These calculated values have been blurred a little, so none is exact

crystal & space group & system & theory & remark & result \\
\hline
α-aluminum oxide & - & $\mathrm{C_{Al}}$–$\mathrm{Ca_{Al}}$ & approximate HSE & C_Al–Ca_Al(-4) has rearranged away from the named sites; the host may rearrange around C_Al–Ca_Al(-4); C_Al–Ca_Al(-4) may not be converged; the host may rearrange around C_Al(-3) & binding energy (positive if they attract) (C_Al(-3) + Ca_Al(-1) → C_Al–Ca_Al(-4)) -1.12 eV \\
monoclinic gallium(III) oxide & - & $\mathrm{Ca_{Ga}}$–$\mathrm{Mg_{Ga}}$ & approximate HSE & - & binding energy (positive if they attract) (between neutral defects) -0.17 eV \\
h-BN & P63/mmc & N on B's site next to interstitial H & approximate HSE & - & binding energy (positive if they attract) (between neutral defects) 3.19 eV \\
CaF2 & Fm-3m & O on F's site next to a vacancy of F & approximate HSE & - & binding energy (positive if they attract) (O_F(0) + v_F(+1) → O_F–v_F(+1)) 0.09 eV \\
hexagonal lanthana & - & $\mathrm{Al_{La}}$–$\mathrm{H_{i}}$ & approximate HSE & - & binding energy (positive if they attract) (Fermi level at the host's own trapped hole's level) 0.46 eV \\
bixbyite indium(III) oxide & - & $\mathrm{W_{In}}$–$\mathrm{O_{i}}$ & approximate HSE & - & binding energy (positive if they attract) (Fermi level at the host's own trapped hole's level) -0.65 eV \\
zinc-blende SiGe & - & $\mathrm{As_{Si}}$–$\mathrm{P_{Ge}}$, alloy with ordered site occupancy & approximate HSE & As_Si–P_Ge can rearrange into a lower defect & binding energy (positive if they attract) (As_Si(+1) + P_Ge(+1) + e⁻ → As_Si–P_Ge(+1)) -0.08 eV \\
aluminum nitride & - & $\mathrm{B_{Al}}$–$\mathrm{v_{Al}}$ & approximate HSE & B_Al–v_Al can rearrange into a lower defect; v_Al can rearrange into a lower defect & binding energy (positive if they attract) (Fermi level at the conduction band's bottom) 0.59 eV \\
2H-tungsten diselenide & - & $\mathrm{P_{Se}}$–$\mathrm{P_{Se}}$ & approximate HSE & P_Se–P_Se(0) has its parts in two layers & binding energy (positive if they attract) (P_Se(0) + P_Se(0) → P_Se–P_Se(0)) 0.05 eV \\
silicon & - & $\mathrm{Pt_{Si}}$–$\mathrm{Na_{i}}$ & approximate HSE & - & binding energy (positive if they attract) (Pt_Si(+1) + Na_i(+1) → Pt_Si–Na_i(+2)) -0.21 eV \\
IGZO & P2/m, monoclinic & $\mathrm{Sn_{In}}$–$\mathrm{v_{O}}$, alloy with ordered site occupancy & approximate HSE & - & binding energy (positive if they attract) (Fermi level at the conduction band's bottom) 0.16 eV \\
monoclinic hafnia & P2$_1$/c, monoclinic & $\mathrm{Si_{Hf}}$–$\mathrm{W_{Hf}}$ & approximate HSE & - & binding energy (positive if they attract) (Si_Hf(0) + W_Hf(+1) → Si_Hf–W_Hf(+1)) 0.34 eV \\
gallium nitride & - & $\mathrm{C_{N}}$–$\mathrm{Mn_{Ga}}$ & approximate HSE & - & binding energy (positive if they attract) (C_N(-1) + Mn_Ga(-1) → C_N–Mn_Ga(-2)) -0.74 eV \\
4H-silicon carbide & - & $\mathrm{Be_{Si}}$–$\mathrm{F_{i}}$ & approximate HSE & Be_Si–F_i can rearrange into a lower defect & binding energy (positive if they attract) (between neutral defects) 4.25 eV \\
gallium phosphide & - & $\mathrm{N_{P}}$–$\mathrm{Te_{P}}$ & approximate HSE & - & binding energy (positive if they attract) (Fermi level at mid-gap) -0.03 eV \\
C & Fd-3m & O on C's site next to O on C's site & approximate HSE & - & binding energy (positive if they attract) (O_C(0) + O_C(0) → O_C–O_C(0)) 4.77 eV \\
zinc-blende InP & F-43m & Si on In's site next to a vacancy of P & approximate HSE & - & binding energy (positive if they attract) (Fermi level at the valence band's top) -1.23 eV \\
monoclinic zirconium dioxide & P2$_1$/c, monoclinic & $\mathrm{Nb_{Zr}}$–$\mathrm{Y_{Zr}}$ & approximate HSE & - & binding energy (positive if they attract) (Nb_Zr(0) + Y_Zr(-1) → Nb_Zr–Y_Zr(-1)) 0.08 eV \\
zinc oxide & - & $\mathrm{Cu_{Zn}}$–$\mathrm{Sn_{Zn}}$ & approximate HSE & - & binding energy (positive if they attract) (between neutral defects) 0.78 eV \\
cubic Y2O3 & Ia-3 & Zr on Y's site next to interstitial H & approximate HSE & - & binding energy (positive if they attract) (Zr_Y(0) + H_i(-1) → Zr_Y–H_i(-1)) 0.24 eV \\
cubic boron arsenide & - & $\mathrm{Si_{B}}$–$\mathrm{Si_{B}}$ & approximate HSE & - & binding energy (positive if they attract) (Fermi level at the conduction band's bottom) 0.05 eV \\
alpha-quartz silica & - & $\mathrm{S_{O}}$–$\mathrm{F_{i}}$ & approximate HSE & F_i can rearrange into a lower defect & binding energy (positive if they attract) (S_O(+1) + F_i(0) → S_O–F_i(+1)) 2.99 eV \\
hafnon (hafnium silicate) & - & $\mathrm{B_{Si}}$–$\mathrm{B_{Si}}$ & approximate HSE & the host may rearrange around B_Si–B_Si(+1); a lower state of B_Si–B_Si(+1) may be missing & binding energy (positive if they attract) (B_Si(0) + B_Si(+1) → B_Si–B_Si(+1)) 1.42 eV \\
germanium & - & $\mathrm{In_{Ge}}$–$\mathrm{Sb_{Ge}}$ & approximate HSE & - & binding energy (positive if they attract) (Fermi level at the valence band's top) 0.65 eV \\
HZO & Pc, monoclinic & $\mathrm{Sr_{Hf}}$–$\mathrm{Y_{Zr}}$, alloy with ordered site occupancy & approximate HSE & the host may rearrange around Sr_Hf–Y_Zr(0) & binding energy (positive if they attract) (between neutral defects) 0.72 eV \\
rhombohedral LaAlO3 & R-3c & F on O's site next to Sr on La's site & approximate HSE & - & binding energy (positive if they attract) (between neutral defects) 5.62 eV \\